Machine-learning estimates, not calculations

Formula	Space group	System	Functional	Remark	Result
hafnium oxide (HfO2)	Pca2_1, orthorhombic	zirconium–boron complex (Zr(Hf)–B(Hf))	ML-estimated HSE06	-	binding energy (positive if they attract) (between neutral defects) 0.03 eV
gallium nitride (GaN)	-	tantalum–oxygen complex (Ta(Ga)–O(N))	estimated HSE06	shallow levels aren't counted	transition level above valence band (+3/+2) 1.74 eV